{"compound": "ScAg4 on SiGe(001)", "method": "ML-r²SCAN with HSE06 band edges", "remark": "this method failed a lab check", "n-type Schottky barrier [eV]": 0.4}
{"compound": "CaGe–zinc oxide (10-10) interface", "method": "ML-r²SCAN with HSE06 band edges", "remark": "this method failed a lab check", "n-type Schottky barrier [eV]": -0.3}
{"compound": "TaB on BP(001)", "method": "ML-r²SCAN with HSE06 band edges", "remark": "this method failed a lab check", "n-type Schottky barrier [eV]": 1.2}
{"compound": "Ca2In–diamond(110) interface", "method": "ML-r²SCAN with HSE06 band edges", "remark": "this method failed a lab check", "n-type Schottky barrier [eV]": 4.1}